Estimated by a model fitted to DFT

Ni(001) bonded to WO3(010) by estimated r²SCAN+rVV10 (remark: this method failed a lab check: a work of adhesion's change between two substrates) -> interface separation energy 1.1 J/m2
Bi2Al4O9(010) (Pbam)/KH(110) (Fm-3m) by estimated r²SCAN+rVV10 -> work of separation per unit area 0.6 J/m2